Estimates, from a fitted model

For each compound: ML-estimated bulk modulus K [gigapascals]; ML-estimated highest optical phonon frequency [cm⁻¹]; ML-estimated Debye temperature θ_D [K]; ML-estimated thermal conductivity [W/(m K)]
Rh2Co2LaC is 167, 510, 310, 9
Zn4Eu2La3Sb7 is 49.7, 190, 203, 1.2
CoZn is 147, 250, 401, 44
NaHCl2 (I4/mcm) is 15.9, 1400, 255, 1.9
Ba0.42Ni4As11.27Sn0.73 is 104, 280, 329, 10
Mg3Sb1.99As0.01 is 38.3, 250, 231, 1.7
Li2SeI6 is 15.1, 260, 131, 0.63
Fe2.01SiO4.43F1.86H0.14 is 112, 1200, 538, 5.2
LaMn0.23Ga0.77O3 is 169, 700, 449, 3.3
Ba5.6Sr0.4Nb3HO14 is 73, 1200, 313, 1.3
Be2GeH2O5 is 71, 2400, 608, 7.2
Al0.8Co3.3496Fe2.9704W0.88 is 197, 350, 406, 23
SrAs6 (Fddd) is 33.8, 270, 219, 1.6
Al0.32Ni0.68 is 175, 360, 444, 35
Cu7Re2Zr5 is 152, 280, 307, 13
Ca1.01Ti1.01Co0.003Fe0.007Si0.98O5 is 128, 990, 613, 3.6